{"compound": "amorphous P40As3Se57", "method": "ML-r²SCAN with HSE06's shift", "remark": "a learned potential made the glass; this method failed a lab check", "predicted Tauc gap [eV]": 1.71}
{"compound": "a-Si–La–O–N (30.2 at.% Si, 10.6 at.% La, 24.9 at.% O and 34.3 at.% N)", "method": "ML-r²SCAN with HSE06's shift", "remark": "a learned potential made the glass; this method failed a lab check", "predicted Tauc gap [eV]": 4.41}
{"compound": "a-Si–Al–O–N (20.4 at.% Si, 19.6 at.% Al, 39.6 at.% O and 20.4 at.% N)", "method": "ML-r²SCAN with HSE06's shift", "remark": "a learned potential made the glass; this method failed a lab check", "predicted Tauc gap [eV]": 5.33}
{"compound": "a-Ti–Si–B–O (14.4 at.% Ti, 10.2 at.% Si, 10.5 at.% B and 64.9 at.% O)", "method": "ML-r²SCAN with HSE06's shift", "remark": "a learned potential made the glass; this method failed a lab check", "predicted Tauc gap [eV]": 4.52}
{"compound": "amorphous P38Ni23Zn21Sn18 oxide", "method": "ML-r²SCAN with HSE06's shift", "remark": "a learned potential made the glass; this method failed a lab check", "predicted Tauc gap [eV]": 4.20}
{"compound": "a-Al–La–Si–O (15.4 at.% Al, 15 at.% La, 8.1 at.% Si and 61.6 at.% O)", "method": "ML-r²SCAN with HSE06's shift", "remark": "a learned potential made the glass; this method failed a lab check", "predicted Tauc gap [eV]": 6.11}
{"compound": "a-Ge–Nb–Ti–O (13 at.% Ge, 10.4 at.% Nb, 8.2 at.% Ti and 68.4 at.% O)", "method": "ML-r²SCAN with HSE06's shift", "remark": "a learned potential made the glass; this method failed a lab check", "predicted Tauc gap [eV]": 4.43}
{"compound": "a-Ti–Nb–Zn–O (19.7 at.% Ti, 7.6 at.% Nb, 7.2 at.% Zn and 65.5 at.% O)", "method": "ML-r²SCAN with HSE06's shift", "remark": "a learned potential made the glass; this method failed a lab check", "predicted Tauc gap [eV]": 4.07}
{"compound": "amorphous Si80Zr12Ti8 oxide", "method": "ML-r²SCAN with HSE06's shift", "remark": "a learned potential made the glass; this method failed a lab check", "predicted Tauc gap [eV]": 5.14}
{"compound": "a-Bi–Ba–O (28.7 at.% Bi, 14.1 at.% Ba and 57.2 at.% O)", "method": "ML-r²SCAN with HSE06's shift", "remark": "a learned potential made the glass; this method failed a lab check", "predicted Tauc gap [eV]": 3.03}
{"compound": "amorphous Al77Si23 oxynitride with 11% N", "method": "ML-r²SCAN with HSE06's shift", "remark": "a learned potential made the glass; this method failed a lab check", "predicted Tauc gap [eV]": 5.49}
{"compound": "a-AlBiSbSe (atomic ratio Al:Bi:Sb:Se = 54:8:18:20)", "method": "ML-r²SCAN with HSE06's shift", "remark": "a learned potential made the glass; this method failed a lab check", "predicted Tauc gap [eV]": 1.31}
{"compound": "a-Al–Ta–Sc–O (19.4 at.% Al, 11.7 at.% Ta, 4.2 at.% Sc and 64.7 at.% O)", "method": "ML-r²SCAN with HSE06's shift", "remark": "a learned potential made the glass; this method failed a lab check", "predicted Tauc gap [eV]": 5.03}
{"compound": "amorphous Nb50Si45Zr5 oxynitride with 19% N", "method": "ML-r²SCAN with HSE06's shift", "remark": "a learned potential made the glass; this method failed a lab check", "predicted Tauc gap [eV]": 3.64}
{"compound": "a-GaSbTeSe (atomic ratio Ga:Sb:Te:Se = 17:15:6:62)", "method": "ML-r²SCAN with HSE06's shift", "remark": "a learned potential made the glass; this method failed a lab check", "predicted Tauc gap [eV]": 1.23}
{"compound": "amorphous S66Ti21B13 oxide", "method": "ML-r²SCAN with HSE06's shift", "remark": "a learned potential made the glass; this method failed a lab check", "predicted Tauc gap [eV]": 4.00}
{"compound": "a-AgGeTe (atomic ratio Ag:Ge:Te = 9:43:48)", "method": "ML-r²SCAN with HSE06's shift", "remark": "a learned potential made the glass; this method failed a lab check", "predicted Tauc gap [eV]": 0.28}
{"compound": "a-Hf–Ba–O (27.3 at.% Hf, 9.1 at.% Ba and 63.6 at.% O)", "method": "ML-r²SCAN with HSE06's shift", "remark": "a learned potential made the glass; this method failed a lab check", "predicted Tauc gap [eV]": 5.49}
{"compound": "a-Si–Na–O (27.7 at.% Si, 11.3 at.% Na and 61 at.% O)", "method": "ML-r²SCAN with HSE06's shift", "remark": "a learned potential made the glass; this method failed a lab check", "predicted Tauc gap [eV]": 6.11}
{"compound": "a-Sr–Al–Si–O–N (19.3 at.% Sr, 17.4 at.% Al, 10.4 at.% Si, 26.5 at.% O and 26.5 at.% N)", "method": "ML-r²SCAN with HSE06's shift", "remark": "a learned potential made the glass; this method failed a lab check", "predicted Tauc gap [eV]": 3.68}
{"compound": "a-La–Hf–Zr–O–N (27.4 at.% La, 13.3 at.% Hf, 2.1 at.% Zr, 27.4 at.% O and 29.7 at.% N)", "method": "ML-r²SCAN with HSE06's shift", "remark": "a learned potential made the glass; this method failed a lab check", "predicted Tauc gap [eV]": 2.91}
{"compound": "a-GaGeSiSe (atomic ratio Ga:Ge:Si:Se = 9:21:11:59)", "method": "ML-r²SCAN with HSE06's shift", "remark": "a learned potential made the glass; this method failed a lab check", "predicted Tauc gap [eV]": 1.59}
{"compound": "amorphous As10W7Te67Se16", "method": "ML-r²SCAN with HSE06's shift", "remark": "a learned potential made the glass; this method failed a lab check", "predicted Tauc gap [eV]": 0.68}
{"compound": "a-Ta–Sr–O (21.4 at.% Ta, 12.6 at.% Sr and 66 at.% O)", "method": "ML-r²SCAN with HSE06's shift", "remark": "a learned potential made the glass; this method failed a lab check", "predicted Tauc gap [eV]": 5.01}